Estimated by a model fitted to DFT

cubic PbTe(110)/trigonal Tm₂O₂S(0001) interface by ML-r²SCAN+rVV10 => work of separation 0.49 J/m²
hexagonal WN(10-10)/orthorhombic Ir₂Si(001) interface by ML-r²SCAN+rVV10 => work of separation 1.58 J/m²
Pm-3m Ti3AlN(110) on R-3m KDyS2(10-14) by ML-r²SCAN+rVV10 (remark: this method failed a lab check: work of separation) => work of separation 1.79 J/m²
trigonal SiO₂(01-11)/rock-salt LiI(110) interface by ML-r²SCAN+rVV10 => work of separation 0.57 J/m²
hexagonal Sc₅Si₃(0001)/tetragonal CuAu(110) interface by ML-r²SCAN+rVV10 => work of separation 3.29 J/m²
WC-type MoP(10-10)/orthorhombic Cu₃Sn(001) interface by ML-r²SCAN+rVV10 => work of separation 1.65 J/m²
P63/mmc PdTe(0001) on C2/m CuAl(001) by ML-r²SCAN+rVV10 => work of separation 2.89 J/m²
cubic MgPd(110)/rhombohedral NaHoS₂(10-14) interface by ML-r²SCAN+rVV10 (remark: this method failed a lab check: work of separation) => work of separation 0.95 J/m²
rhombohedral B(10-11)/SnSe(010) (Cmcm) interface by ML-r²SCAN+rVV10 => work of separation 1.69 J/m²
Cmcm TaB(111) on Pm-3m TiRe(111) by ML-r²SCAN+rVV10 => work of separation 5.02 J/m²
tetragonal Hf₃Te₂(001)/cubic SrTl(100) interface by ML-r²SCAN+rVV10 => work of separation 1.03 J/m²
In(101)/V-terminated cubic perovskite-structured SrVO₃(001) interface by ML-r²SCAN+rVV10 (remark: this method has passed no lab check, and failed one on pairs that react) => work of separation 0.8 J/m²